compound, theory, remark, result
a-(Ga2O3)0.242(ZnO)0.323(GeO2)0.224(SnO2)0.211, ML-r2SCAN+rVV10, a learned potential made the glass, formation energy per atom (E_form) -1.81 eV/atom
a-Bi17Sb27Se35S21, ML-r2SCAN+rVV10, a learned potential made the glass, formation energy per atom (E_form) -0.22 eV/atom
NbGe2(10-10) deposited on Ba2ZnAs2(010), ML-r2SCAN+rVV10, this method failed a lab check, ideal work of separation 1.22 J/m²
Fe61Ni7B32 metallic glass, ML-r²SCAN, a learned potential made the glass, ρ 7.20 g/cm³